These calculated values have been blurred a little, so none is exact

{"compound": "wurtzite AlN", "space_group": "P63mc", "system": "Ca replacing an Al atom next to a missing Al atom", "method": "approximate HSE06", "remark": "Ca_Al–v_Al(+2) can rearrange into a lower defect; the host may rearrange around Ca_Al–v_Al(+2); Ca_Al–v_Al can rearrange into a lower defect; v_Al can rearrange into a lower defect", "fixed-charge binding energy (q = +2) [eV]": 1.96}
{"compound": "BN", "space_group": "F-43m", "system": "C on B's site next to a vacancy of N", "method": "approximate HSE06", "remark": "C_B–v_N can rearrange into a lower defect; v_N can rearrange into a lower defect", "E_B (neutral) [eV]": 3.16}
{"compound": "ferroelectric orthorhombic HfO2", "system": "nearest-neighbour pair of a single F atom replacing O and the V_O defect", "method": "approximate HSE06", "binding energy (positive if they attract) (F_O(+1) + v_O(+2) → F_O–v_O(+3)) [eV]": 0.03}
{"compound": "4H-SiC", "space_group": "P63mc", "system": "Al substituting for Si with the Mg-on-Si substitution as its nearest neighbour", "method": "approximate HSE06", "energy released by the reaction Al_Si(-1) + Mg_Si(0) → Al_Si–Mg_Si(-1) [eV]": 0.02}